Q: What does ML-r2SCAN on a learned potential's paths give for interstitial Rb diffusion in URb2O4 (I4/mmm, tetragonal) (ion charge: 1, path: the easiest)?
A: The diffusion energy barrier is 0.30 eV.

Q: What does ML-r2SCAN+rVV10 with HSE06 band edges give for the Zr3O(11-23)/SrS(100) interface (remark: this method failed a lab check)?
A: The n-type barrier height is 0.20 eV.

Task: estimate the ML-r2SCAN+rVV10 result for the (10-1) surface of BaBiIr (P21/m).
Answer: surface energy σ 0.60 J/m²

Q: What does ML-hybrid DFT (HSE06) give for amorphous As63Mg23Sc14 oxynitride with 20% N (remark: a learned potential made the glass)?
A: The predicted electronic gap counting tail states is 3.79 eV.

Task: estimate the ML-DFT (r2SCAN) result for Sn3Pt2Sb (Pn-3m, cubic).
Answer: predicted bandgap 0.00 eV

Q: What does ML-DFT (r2SCAN) give for the Si(001)/VNi2Ga interface, with Zn segregated at the interface?
A: The specific interfacial energy is 0.28 J/m².

Task: estimate the ML-r2SCAN+rVV10 with HSE06 band edges result for the NiGe(001)/Sr2Nb2O7(010) interface (remark: this method failed a lab check).
Answer: n-type barrier height 0.04 eV

Q: What does an ML model of a dielectric-dependent hybrid with spin–orbit coupling give for BaHf0.75Ti0.25O3/PbTiO3 on KNbO3(001) (remark: this method failed a lab check)?
A: The Ev(BaHf0.75Ti0.25O3) - Ev(PbTiO3) is -1.30 eV.

Q: What does ML-hybrid DFT (HSE06) give for S vacancy in FeAl2S4 (I-42m) (remark: further charges may be stable)?
A: The (+/0) donor level above the valence band is 0.89 eV.

Q: What does ML-DFT (r2SCAN) give for MoNi8Fe4V2 (I4/m, tetragonal)?
A: The G-modulus is 89 GPa.

Task: estimate the ML-r2SCAN+U+rVV10 result for La2Cl5 (P21/m).
Answer: G-modulus 17.9 GPa

Q: What does ML-DFT (r2SCAN) give for CuSbTeC6 (P-31c, trigonal) (remark: without LO-TO splitting)?
A: The highest optical phonon frequency at Γ is 1654 cm^-1.